Learned estimates of DFT results for materials that may not exist (not simulated directly).

Task: estimate the ML-DFT (r2SCAN) result for Ca2 Ga4 Ge2 Pt1 (I4/mmm, No. 139).
Answer: hyperbolic bandwidth 0.00 eV

Q: What does ML-DFT (r2SCAN) give for Mg4V2BrClO8 (Pbcm) (at 300 K)?
A: The median τph (heat carriers) is 5 ps.

Q: What does ML-r2SCAN+rVV10 give for Bi2 Ca5 Sn2 (Cmce, No. 64)?
A: The absorptive part ε2 of the complex permittivity for 633 nm light is 12.

Q: What does ML-DFT (r2SCAN) give for Ir1 Sb1 Se1 (P2_13, No. 198)?
A: The r2SCAN-calculated gap in the absence of spin-orbit effects is 1.4 eV.